Learned estimates of DFT results:

When monoclinic Cs2Rb4SiGe3Te7 (001) (space group P2_1) (from the bulk band edges) is calculated with ML-HSE06, the ionization energy is 3.89 eV. When trigonal HfSc4C4 (space group P-3m1) is calculated with ML-PBEsol with spin–orbit coupling, the phonon-limited resistivity at 300 K is 56 μΩ cm.